Q: What does ML-r2SCAN+rVV10 give for A15 Cr3Si(100)/monoclinic SrBi2O4(100) (remark: this method failed a lab check)?
A: The work of separation is 1.48 J/m².

Q: What does ML-r2SCAN+rVV10 give for tetragonal MoSi2(101)/fcc Cu(111), coincidence cell 4 (remark: this method failed a lab check)?
A: The work of separation is 3.30 J/m².

Q: What does ML-r2SCAN+rVV10 give for P3121 GeO2(10-11) on Pmn21 Ag3PS4(100) (remark: this method failed a lab check)?
A: The work of separation is 0.82 J/m².

Q: What does ML-r2SCAN+rVV10 give for cubic GeTe(110)/trigonal Te(10-10) (remark: this method failed a lab check)?
A: The work of separation is 0.42 J/m².

Q: What does ML-r2SCAN+rVV10 give for Cmcm BaCu4S3(010) on Pm-3m SrTiO3(100), fit 3 (remark: this method failed a lab check)?
A: The work of separation is 0.95 J/m².

Q: What does ML-r2SCAN+rVV10 give for body-centered cubic Mo(110)/hexagonal GaN(11-20) (remark: this method failed a lab check)?
A: The work of separation is 2.95 J/m².

Task: estimate the ML-r2SCAN+rVV10 result for hexagonal Ti(0001)/hexagonal Hf(0001) (remark: this method failed a lab check).
Answer: work of separation 4.25 J/m²

Task: estimate the ML-r2SCAN+rVV10 result for Pbcn W2C(010) on I4/mcm TiSb2(112) (remark: this method failed a lab check).
Answer: work of separation 3.22 J/m²

Q: What does ML-r2SCAN+rVV10 give for rhombohedral CdCl2(0001)/orthorhombic LaRhO3(110) (remark: this method failed a lab check)?
A: The work of separation is 0.45 J/m².

Task: estimate the ML-r2SCAN+rVV10 result for Im-3m Ta(110) on Fm-3m LaMg3(110) (remark: this method failed a lab check).
Answer: work of separation 2.79 J/m²

Q: What does ML-r2SCAN+rVV10 give for Fm-3m Al(111) on I41/a CaMoO4(001) (remark: this method failed a lab check)?
A: The work of separation is 0.87 J/m².

Q: What does ML-r2SCAN+rVV10 give for orthorhombic InS(010)/cubic CuI(110) (remark: this method failed a lab check)?
A: The work of separation is 0.46 J/m².

Q: What does ML-r2SCAN+rVV10 give for cubic LiBr(100)/half-Heusler LiAlGe(100) (remark: this method failed a lab check)?
A: The work of separation is 0.45 J/m².

Q: What does ML-r2SCAN+rVV10 give for hexagonal MoP(10-10)/rhombohedral AlF3(01-12) (remark: this method failed a lab check)?
A: The work of separation is 0.28 J/m².

Task: estimate the ML-r2SCAN+rVV10 result for CaFe2O4-type SrY2O4(001)/trigonal Ge2As2Te5(0001) (remark: this method failed a lab check).
Answer: work of separation 0.38 J/m²

Q: What does ML-r2SCAN+rVV10 give for orthorhombic RbO(011)/cubic antiperovskite K3OI(110) (remark: this method failed a lab check)?
A: The work of separation is 0.48 J/m².

Task: estimate the ML-r2SCAN+rVV10 result for rhombohedral RbLuSe2(0001)/CrVO4-type AlPO4(010) (remark: this method failed a lab check).
Answer: work of separation 0.28 J/m²

Q: What does ML-r2SCAN+rVV10 give for cubic LuS(100)/orthorhombic MgB4(100) (remark: this method failed a lab check)?
A: The work of separation is 1.45 J/m².

Q: What does ML-r2SCAN+rVV10 give for hexagonal MoN(10-10)/cubic InSb(111)A (remark: this method failed a lab check)?
A: The work of separation is 1.54 J/m².

Task: estimate the ML-r2SCAN+rVV10 result for tetragonal RbN3(001)/cubic PbS(100) (remark: this method failed a lab check).
Answer: work of separation 0.32 J/m²

Task: estimate the ML-r2SCAN+rVV10 result for cubic PbSe(110)/tetragonal Mo5Si3(110), coincidence cell 4 (remark: this method failed a lab check).
Answer: work of separation 2.00 J/m²

Task: estimate the ML-r2SCAN+rVV10 result for cubic BaO(100)/orthorhombic AlInN2(110) [wurtzite (10-10)], coincidence cell 2 (remark: this method failed a lab check).
Answer: work of separation 1.49 J/m²

Q: What does ML-r2SCAN+rVV10 give for hexagonal Ti(10-11)/monoclinic NiPS3(001) (remark: this method failed a lab check)?
A: The work of separation is 3.57 J/m².

Task: estimate the ML-r2SCAN+rVV10 result for orthorhombic PtSi(100)/orthorhombic ScGe2(021), coincidence cell 4 (remark: this method failed a lab check).
Answer: work of separation 2.47 J/m²

Q: What does ML-r2SCAN+rVV10 give for B32 LiGa(110)/NaCl-type HoAs(100) (remark: this method failed a lab check)?
A: The work of separation is 1.07 J/m².

Q: What does ML-r2SCAN+rVV10 give for hexagonal Re(0001)/fcc Cu(111), coincidence cell 4 (remark: this method failed a lab check)?
A: The work of separation is 4.15 J/m².

Q: What does ML-r2SCAN+rVV10 give for orthorhombic TiSi(001)/orthorhombic CaNb2O4(010) (remark: this method failed a lab check)?
A: The work of separation is 1.14 J/m².

Task: estimate the ML-r2SCAN+rVV10 result for hexagonal ZnS(0001)A/trigonal HfSe2(0001) (remark: this method failed a lab check).
Answer: work of separation 0.29 J/m²

Q: What does ML-r2SCAN+rVV10 give for body-centered cubic Mo(111)/cubic Li2Te(111) (remark: this method failed a lab check)?
A: The work of separation is 1.31 J/m².

Task: estimate the ML-r2SCAN+rVV10 result for rutile-type CoF2(100)/tetragonal ZnCN2(110) (remark: this method failed a lab check).
Answer: work of separation 0.77 J/m²

Q: What does ML-r2SCAN+rVV10 give for orthorhombic ZnSb(001)/cubic YbHg(100) (remark: this method failed a lab check)?
A: The work of separation is 1.88 J/m².

Task: estimate the ML-r2SCAN+rVV10 result for SiC(110) (F-43m)/cubic YZn(100) (remark: this method failed a lab check).
Answer: work of separation 3.35 J/m²